Machine-learning estimates, not calculations

surrogate r²SCAN+rVV10 run on TiN(001)/cuprite-structured Cu2O(111) (remark: this method failed a lab check: a work of adhesion's change between two substrates) finished: work of separation = 1.5 J/m²
surrogate r²SCAN+rVV10 run on P6/mmm CoSn(10-10) on Pc Ag2ZnSiS4(010) (remark: this method failed a lab check: work of separation) finished: work of separation = 1.2 J/m²
surrogate r²SCAN+rVV10 run on film of hexagonal CrSb(10-10) on hexagonal MoN(10-10) finished: work of separation = 2.4 J/m²
surrogate r²SCAN+rVV10 run on I4/mmm In(001) on I-42d CuInTe2(110) (remark: this method failed a lab check: work of separation) finished: work of separation = 0.6 J/m²
surrogate r²SCAN+rVV10 run on film of cubic YbPd(111) on cubic Cu(100) finished: work of separation = 2.9 J/m²
surrogate r²SCAN+rVV10 run on film of hexagonal Ti2GaC(0001) on cubic PrHg(110) finished: work of separation = 2.7 J/m²
surrogate r²SCAN+rVV10 run on Fm-3m Au(110) on R-3m B(11-20) (remark: this method failed a lab check: work of separation) finished: work of separation = 2.7 J/m²
surrogate r²SCAN+rVV10 run on film of cubic PmPo(100) on hexagonal BaAg5(10-10) finished: work of separation = 1.2 J/m²
surrogate r²SCAN+rVV10 run on film of orthorhombic TlI(001) on cubic YN(100) finished: work of separation = 0.5 J/m²
surrogate r²SCAN+rVV10 run on Pm-3m PdCu3(100) on Pm-3m SrZrO3(100) (remark: this method failed a lab check: work of separation) finished: work of separation = 1.5 J/m²
surrogate r²SCAN+rVV10 run on film of cubic Cu3NbS4(110) on orthorhombic LaScO3(100) finished: work of separation = 0.9 J/m²
surrogate r²SCAN+rVV10 run on film of orthorhombic ZrO2(210) on trigonal GeO2(10-10) finished: work of separation = 3 J/m²
surrogate r²SCAN+rVV10 run on Fddd TiGe2(111) on F-43m CdTe(110) (remark: this method failed a lab check: work of separation) finished: work of separation = 0.5 J/m²
surrogate r²SCAN+rVV10 run on film of hexagonal BaAg5(10-10) on cubic ScN(100) (remark: this method failed a lab check: work of separation) finished: work of separation = 0.9 J/m²
surrogate r²SCAN+rVV10 run on I4/m Ga2Te5(101) on I-42d CuAlSe2(110) finished: work of separation = 0.8 J/m²
surrogate r²SCAN+rVV10 run on film of trigonal Co2AlSi2(11-20) on tetragonal Ba2OTe(001) (remark: this method failed a lab check: work of separation) finished: work of separation = 0.6 J/m²
surrogate r²SCAN+rVV10 run on Pm-3m SrTl(100) on C2/c Cu6Sn5(001) finished: work of separation = 1.7 J/m²
surrogate r²SCAN+rVV10 run on film of trigonal TiTe2(0001) on cubic KBr(100) (remark: this method failed a lab check: work of separation) finished: work of separation = 0.2 J/m²
surrogate r²SCAN+rVV10 run on film of cubic HoRh(100) on cubic Rb2O(100) (remark: this method failed a lab check: work of separation) finished: work of separation = 0.8 J/m²
surrogate r²SCAN+rVV10 run on film of cubic Nb(110) on tetragonal BAsO4(100) (remark: this method failed a lab check: work of separation) finished: work of separation = 3.7 J/m²
surrogate r²SCAN+rVV10 run on F-43m ZnTe(110) on P-4m2 InGaAs2(112) [zincblende (110)] finished: work of separation = 1.2 J/m²
surrogate r²SCAN+rVV10 run on Fm-3m Pd(100) on P63/mmc Ru2B3(10-11) finished: work of separation = 4.5 J/m²
surrogate r²SCAN+rVV10 run on film of hexagonal V2GaC(10-10) on tetragonal Sn(101) finished: work of separation = 1.6 J/m²
surrogate r²SCAN+rVV10 run on film of hexagonal Be(10-10) on cubic ZrO2(111) (remark: this method failed a lab check: work of separation) finished: work of separation = 1 J/m²